Estimated by a model fitted to DFT

When Ir (111) covered by Li (110) is calculated with estimated r2SCAN+rVV10, the interface separation energy is 3.3 J/m^2. When HfW2 (100) covered by RuAl (110) is calculated with estimated r2SCAN+rVV10, the interface separation energy is 4.7 J/m^2.